Estimated by a model fitted to DFT

Vacancy-mediated Te diffusion in HfO2 (P21/c) (monoclinic, on O's site, paired with a vacancy of O, charge 0) was studied in ML-predicted HSE06, where its migration barrier equals 3.41 eV.
Ir-site Ba with an adjacent Ir vacancy in fcc Ir was studied in surrogate r2SCAN, where its rate-limiting migration barrier equals 2.84 eV.
Within ML-r2SCAN, Ti migration by the interstitial mechanism in ZnS (F-43m) (zinc-blende, charge +1) is found to have a migration barrier of 1.32 eV.
Within ML-predicted r2SCAN, vacancy-assisted In on Si sites (with V_Si) [0] in SiC (4H) is found to have a migration enthalpy of 5.57 eV.
Sb migration by the vacancy mechanism in SnO2 (P42/mnm) (rutile, on Sn's site, paired with a vacancy of Sn, charge -3) was studied in surrogate r2SCAN, where its migration enthalpy equals 2.98 eV.
Interstitially diffusing P in the +1 charge state in rutile TiO2 was studied in estimated r2SCAN, where its rate-limiting migration barrier equals 0.94 eV.
Mn atom at an interstitial site in charge state +1 in GeO2 (α-quartz) was studied in ML-HSE06, where its migration barrier equals 0.25 eV.
Within ML-predicted r2SCAN, interstitially diffusing Ar with charge 0 in tetragonal ZrO2 is found to have a long-range migration barrier of 1.38 eV.